Estimates, from a fitted model

For each compound: ML-estimated bandgap [eV]; ML-estimated Debye temperature θ_D [K]; ML-estimated enthalpy of formation ΔH_f [eV/atom]; ML-estimated static dielectric constant; ML-estimated total thermal conductivity [W/(cm K)]
R-3c Al1.98Sc0.02O3 is 8.8 1029 -3.50 10.4 0.255
SnZrBa2O6 is 4.5 519 -3.15 23.5 0.061
GdPbS3 is 1.3 224 -1.37 42.0 0.0078
Zn3As0.8P1.2O8 is 4.9 398 -2.07 8.6 0.0240
Te4Zn5O is 1.5 233 -0.74 11.6 0.0249
Ga2SeI2O11 is 4.2 282 -1.06 9.4 0.0138
HgFe3TaNaS7 is 1.0 251 -0.78 16.2 0.0112
Cd2GeSe4 is 1.8 193 -0.56 10.6 0.0135